Estimates from a network trained on simulations for known or invented materials:

triclinic Ca2AuI7 (calcium gold iodide) in P-1, No. 2; ML-r2SCAN+rVV10 (remark: without LO-TO splitting); highest zone-center phonon: 212 cm-1
Cmc21 Si2N2O (100) deposited on Cmcm Zr3AlN (001); ML-r2SCAN+rVV10 (remark: this method failed a lab check); work of separation: 3.78 J/m²
Ti(0001) on WO3(001) (monoclinic tungsten trioxide structure); ML-r2SCAN+rVV10 (remark: this method failed a lab check); work of separation: 3.97 J/m²
CaCl2(H2O)2 homobilayer; ML-r2SCAN+rVV10 (remark: this method failed a lab check); work of separation: 0.410 J/m²
orthorhombic niobium arsenide (NbAs) in Pnma, No. 62; ML-r2SCAN, quasi-harmonic to first order; mean linear thermal expansion at 300 K by r2SCAN: 7.7 10⁻⁶/K
V5Si3 contact on AlGaAs2 (110); ML-r2SCAN meta-GGA; interface energy: 1.64 J/m²
Fe9Si2La9 in Cmcm, (010) surface; ML-r2SCAN meta-GGA; surface energy: 0.71 J/m2
orthorhombic AgInTeSe4 in Imma, No. 74; ML-HSE06 hybrid DFT; electronic permittivity: 11.7
Sn2InBr5 in I4/mcm; ML-r2SCAN+rVV10; shear modulus: 10.9 GPa
CsK2Na4Sc4Br12Cl7 in R3; ML-HSE06 hybrid DFT; electronic permittivity: 2.87
tetragonal ZrB2C2 in P4/mbm, No. 127, (100) face; ML-r2SCAN meta-GGA; work function: 3.60 eV
BaWO4 (001) covered by La (111); ML-r2SCAN+rVV10 (remark: this method failed a lab check); work of separation: 1.10 J/m²
orthorhombic Rb2Pd3S4 (rubidium palladium sulfide) in Fddd, No. 70; ML-r2SCAN meta-GGA; shear modulus: 9.8 GPa
tetragonal intermetallic Mn3InNi2 in P4/mmm, No. 123; ML-r2SCAN meta-GGA; shear modulus: 57 GPa
BaSr6Bi3I8F17 in Cm; ML-r2SCAN meta-GGA; hole mass: 1.51 m_e
amorphous Ta63Ge37 oxide; ML-r2SCAN+rVV10 (remark: a learned potential made the glass); density: 6.23 g/cm³
amorphous Hf47Pb22Te17Se14; ML-r2SCAN+rVV10 (remark: a learned potential made the glass); formation energy: -0.49 eV/atom
amorphous Al2O3–largely disordered ZrTl interface; ML-r2SCAN meta-GGA (remark: a learned potential made the glass); unrelaxed work of separation: 1.81 J/m²
Mg3Rh2In in I-43m; ML-r2SCAN+rVV10; estimated band gap: 0.00 eV
amorphous Al2O3–largely disordered WZn interface, with 4.5 O/nm² at the interface; ML-r2SCAN meta-GGA (remark: a learned potential made the glass; this method failed a lab check); effective work function: 4.63 eV
I41/amd HfSiO4(110) on P63mc CdSe(10-10); ML-r2SCAN+rVV10 (remark: this method failed a lab check); work of separation: 0.36 J/m²
P4/nmm InBi (001)/R-3m RbHoS2 (0001) interface; ML-r2SCAN+rVV10 with HSE06 band edges (remark: this method failed a lab check; 4f levels left out); electron barrier: 2.95 eV
triclinic PtIn7V7O28(SO4) in P1, No. 1; ML-HSE06 hybrid DFT; estimated band gap: 2.98 eV
rhombohedral HfCdSe3 (hafnium cadmium selenide) in R-3, No. 148, (0001) face; ML-r2SCAN+rVV10; ionization potential: 6.24 eV
trigonal Sc7O6N3 in P-31m, No. 162, (2-1-11) face, from the bulk band edges; ML-r2SCAN+U; ionization potential: 4.65 eV
orthorhombic calcium chlorite (Ca(ClO2)2) in Ccce, No. 68; ML-r2SCAN meta-GGA; electronic permittivity: 3.08
monoclinic BaNi2P8 (barium nickel phosphide) in Cm, No. 8; ML-r2SCAN meta-GGA; bulk modulus: 75 GPa
Pbca ZnSb(010) on Fd-3m MgIn2S4(110); ML-r2SCAN+rVV10 with HSE06 band edges; valence offset (film less substrate): 2.26 eV
orthorhombic germanium selenide (GeSe) in Pnma, No. 62, substitutional Al on the Ge site, defect formation energy minimized over growth conditions; ML-r2SCAN+rVV10 with HSE06 band edges (remark: further charges may be stable); formation energy with Fermi level in mid gap: 1.56 eV
monoclinic Na2MgSi5O12 in P2/c, No. 13, substitutional Al on the Si site; ML-HSE06 hybrid DFT (remark: further charges may be stable); transition level above valence band (0/-1): 1.03 eV
trigonal Sr2PdCuN (strontium palladium copper nitride) in P-3m1, No. 164; ML-r2SCAN+rVV10; formation energy: -0.50 eV/atom
monoclinic RaZrGe2O7 in P21/c, No. 14; ML-r2SCAN meta-GGA; electronic permittivity: 3.42